Estimated by a model fitted to DFT

1. 4H-SiC, nearest-neighbor pair of lithium at a carbon site and an indium atom occupying a carbon site: ML-estimated HSE06 (remark: shallow levels aren't counted) ε(0/-1) above the valence band maximum 1.66 eV
2. monoclinic ZrO2 (P21/c), nearest-neighbor pair of a Ti_Zr substitution and tellurium replacing an oxygen atom: surrogate HSE06 (remark: shallow levels aren't counted) transition level above valence band (-1/-2) 5.06 eV
3. m-HfO2, Li interstitial next to an extra, interstitial Ni atom: surrogate HSE06 (remark: shallow levels aren't counted) thermodynamic charge transition level (+2/+1) from the valence band 2.98 eV
4. diamond cubic Si (Fd-3m), tellurium replacing a silicon atom paired with interstitial copper: surrogate HSE06 (remark: shallow levels aren't counted) thermodynamic +1/0 level above the valence band 1.01 eV
5. bixbyite In2O3 (Ia-3), Sn occupying one In site next to the Re_In substitutional defect: ML-estimated HSE06 (remark: shallow levels aren't counted) +2/+1 level, VBM-referenced 2.49 eV
6. alpha-quartz SiO2 (P3221), Be on Si's site next to C on O's site: surrogate HSE06 (remark: shallow levels aren't counted) +1/0 level, VBM-referenced 3.1 eV
7. HfZrO4 (Pc), Re on Zr's site next to Sc on Hf's site, an ordered alloy: surrogate HSE06 (remark: shallow levels aren't counted) +1/0 level, VBM-referenced 2.97 eV
8. α-Al2O3, substitutional P on the O sublattice beside substitutional Ga on the Al sublattice: estimated HSE06 (remark: shallow levels aren't counted) position of the +5/+3 level above the VBM 0.81 eV